Estimates, from a fitted model

Columns: ML-estimated volume per atom [Å³ per atom]; ML-estimated Young's modulus E [GPa]
B2H3O5Rb = 11.23 34
CsC4O3N2H4Cl = 13.65 16
FeO33P9Rb2Zr4 = 14.20 90
Pr(InO2)3 = 13.45 160
Na23.8Rb0.2Si136 = 19.74 120
B2Cr2Na2O7 = 10.16 150
In0.89Bi0.11 = 27.0 21
Ba2F6OZr = 15.83 80
Ag2C4CdN4S4 = 20.1 17
B2Cl9Pr5 = 25.9 45
AlCrNi2O8 = 11.69 120
Ce5PtSi3 [P63/mcm] = 25.6 79
F5Ta2 = 12.93 90
Zr6H4NCl = 14.03 150
LiB2H14C3NO = 8.32 18
CsH2NiO5P = 12.93 56